InHfF5 (space group P2_1/c) / ML-PBEsol+U / static dielectric constant: 20.9
AlGeSe3 (space group P-31m) / ML-r2SCAN+rVV10 / static dielectric constant: 11.4
BaSrGd8Ti8O30 (space group P-3c1) / ML-DFT-r2SCAN / static dielectric constant: 74
FeNbO2F4 (space group P1) / ML-r2SCAN+U+rVV10 and HSE06 / static dielectric constant: 14.3
Ba3Al2As4 (space group Pnma) / ML-HSEsol / static dielectric constant: 17.7
Sr3Co2O5Cl2 (space group Imm2) / ML-r2SCAN+U and HSE06 / static dielectric constant: 20.4
Sr2Co2Te2SN2O3 (space group P1) / ML-r2SCAN and HSE06 / static dielectric constant: 12.2
TmPO4 (space group I41/amd) / ML-DFT-r2SCAN / static dielectric constant: 8.5
Ca2Mg3SiSe7 (space group P1) / ML-r2SCAN and r2SCAN+rVV10 / static dielectric constant: 12.9
Ca2Sn3PbS12 (space group C2/m) / ML-r2SCAN and r2SCAN+rVV10 / static dielectric constant: 15.2
Ag2CdSiSe4 (space group I-4) / ML-DFT-r2SCAN / static dielectric constant: 10.1
Tl2MnGeSe4 (space group I-42m) / ML-r2SCAN and r2SCAN+rVV10 / static dielectric constant: 24.5